Task: estimate the ML-r2SCAN meta-GGA result for the Co₃Os/a-HfSiO₄ interface (remark: a learned potential made the glass).
Answer: unrelaxed work of separation 1.20 J/m²

Q: What does ML-r2SCAN meta-GGA give for the Pt₃Nb/a-ZrO₂ interface (remark: a learned potential made the glass)?
A: The unrelaxed work of separation is 2.22 J/m².

Task: estimate the ML-r2SCAN meta-GGA result for crystalline NbTaC2 on amorphous Al2O3 with 2 O/nm² between them (remark: a learned potential made the glass).
Answer: unrelaxed work of separation 2.75 J/m²

Task: estimate the ML-r2SCAN meta-GGA result for the Sn₃Y/a-ZrO₂ interface (remark: a learned potential made the glass).
Answer: unrelaxed work of separation 1.57 J/m²

Task: estimate the ML-r2SCAN meta-GGA result for the Ta₃V/a-Al₂O₃ interface (remark: a learned potential made the glass).
Answer: unrelaxed work of separation 3.13 J/m²

Q: What does ML-r2SCAN meta-GGA give for the Au₃Ag/a-Al₂O₃ interface, interfacial oxygen 7 nm⁻² (remark: a learned potential made the glass)?
A: The unrelaxed work of separation is 2.42 J/m².

Q: What does ML-r2SCAN meta-GGA give for crystalline WPt on amorphous HfO2 (remark: a learned potential made the glass)?
A: The unrelaxed work of separation is 2.85 J/m².

Q: What does ML-r2SCAN meta-GGA give for the Mg₃Ni/a-SiO₂ interface (remark: a learned potential made the glass)?
A: The unrelaxed work of separation is 1.07 J/m².

Q: What does ML-r2SCAN meta-GGA give for the Hf₃Sc/a-Al₂O₃ interface (remark: a learned potential made the glass)?
A: The unrelaxed work of separation is 4.06 J/m².

Q: What does ML-r2SCAN meta-GGA give for the Al₃Mn/a-ZrO₂ interface (remark: a learned potential made the glass)?
A: The unrelaxed work of separation is 1.82 J/m².

Q: What does ML-r2SCAN meta-GGA give for crystalline MoVN2 on amorphous HfO2 (remark: a learned potential made the glass)?
A: The unrelaxed work of separation is 1.96 J/m².

Q: What does ML-r2SCAN meta-GGA give for Ti3Ru on amorphous SiO2 (remark: a learned potential made the glass)?
A: The unrelaxed work of separation is 3.02 J/m².

Task: estimate the ML-r2SCAN meta-GGA result for V3La on amorphous HfO2 (remark: a learned potential made the glass).
Answer: unrelaxed work of separation 2.85 J/m²

Task: estimate the ML-r2SCAN meta-GGA result for the Y/a-HfSiO₄ interface (remark: a learned potential made the glass).
Answer: unrelaxed work of separation 3.40 J/m²

Task: estimate the ML-r2SCAN meta-GGA result for the Tc₃Pb/a-ZrO₂ interface (remark: a learned potential made the glass).
Answer: unrelaxed work of separation 0.45 J/m²

Q: What does ML-r2SCAN meta-GGA give for Hf3Al on amorphous SiO2 (remark: a learned potential made the glass)?
A: The unrelaxed work of separation is 2.62 J/m².

Task: estimate the ML-r2SCAN meta-GGA result for the crystalline Cu/a-ZrO₂ interface, interfacial oxygen 2 nm⁻² (remark: a learned potential made the glass).
Answer: unrelaxed work of separation 1.86 J/m²

Q: What does ML-r2SCAN meta-GGA give for the largely disordered NiTl/a-HfO₂ interface (remark: a learned potential made the glass)?
A: The unrelaxed work of separation is 0.49 J/m².

Task: estimate the ML-r2SCAN meta-GGA result for InTa on amorphous HfSiO4 (remark: a learned potential made the glass).
Answer: unrelaxed work of separation 0.32 J/m²

Q: What does ML-r2SCAN meta-GGA give for the largely disordered V₃Sn/a-Al₂O₃ interface, interfacial oxygen 7 nm⁻² (remark: a learned potential made the glass)?
A: The unrelaxed work of separation is 1.56 J/m².

Q: What does ML-r2SCAN meta-GGA give for the AlBa/a-SiO₂ interface (remark: a learned potential made the glass)?
A: The unrelaxed work of separation is 2.11 J/m².

Q: What does ML-r2SCAN meta-GGA give for the AuTi/a-Al₂O₃ interface (remark: a learned potential made the glass)?
A: The unrelaxed work of separation is 1.98 J/m².

Q: What does ML-r2SCAN meta-GGA give for the CoNb/a-ZrO₂ interface (remark: a learned potential made the glass)?
A: The unrelaxed work of separation is 3.09 J/m².

Q: What does ML-r2SCAN meta-GGA give for the largely disordered Ca₃Sc/a-HfSiO₄ interface, interfacial oxygen 4.5 nm⁻² (remark: a learned potential made the glass)?
A: The unrelaxed work of separation is 2.78 J/m².

Q: What does ML-r2SCAN meta-GGA give for the crystalline Cr₃MoN₄/a-HfO₂ interface (remark: a learned potential made the glass)?
A: The unrelaxed work of separation is 2.08 J/m².

Task: estimate the ML-r2SCAN meta-GGA result for the W₃Cr/a-HfO₂ interface (remark: a learned potential made the glass).
Answer: unrelaxed work of separation 2.97 J/m²

Q: What does ML-r2SCAN meta-GGA give for TcSi on amorphous Al2O3 with 2 O/nm² between them (remark: a learned potential made the glass)?
A: The unrelaxed work of separation is 1.77 J/m².

Task: estimate the ML-r2SCAN meta-GGA result for the crystalline ZrW/a-HfSiO₄ interface (remark: a learned potential made the glass).
Answer: unrelaxed work of separation 2.85 J/m²

Q: What does ML-r2SCAN meta-GGA give for the Zr₃Ga/a-ZrO₂ interface (remark: a learned potential made the glass)?
A: The unrelaxed work of separation is 3.79 J/m².

Task: estimate the ML-r2SCAN meta-GGA result for the Rh₃W/a-HfO₂ interface (remark: a learned potential made the glass).
Answer: unrelaxed work of separation 1.81 J/m²

Task: estimate the ML-r2SCAN meta-GGA result for the crystalline Ru₃Ti/a-Al₂O₃ interface, interfacial oxygen 4.5 nm⁻² (remark: a learned potential made the glass).
Answer: unrelaxed work of separation 2.49 J/m²

Task: estimate the ML-r2SCAN meta-GGA result for the Fe₃Al/a-Al₂O₃ interface (remark: a learned potential made the glass).
Answer: unrelaxed work of separation 1.83 J/m²